Estimated by a model fitted to DFT

crystal; case; functional; remark; +1/0 level, VBM-referenced [eV]
polar orthorhombic HfO2; 1NN complex of interstitial H with a single Ti atom replacing Hf; ML-estimated HSE06; shallow levels aren't counted; 3.44